A fitted model's guesses for real and hypothetical materials (not first-principles results):

Crystal  Space group  System  Theory  avg. m_h* at the HSE06 level [m₀]
monoclinic Cu2KRb3P2  Pm  carriers: holes  ML-HSE06 with spin-orbit coupling where it matters, averaged at 300 K, over all directions  2.36
triclinic SnGa2PtN4  P-1  -  ML-HSE06 with spin-orbit coupling where it matters, averaged at 300 K, over all directions  0.85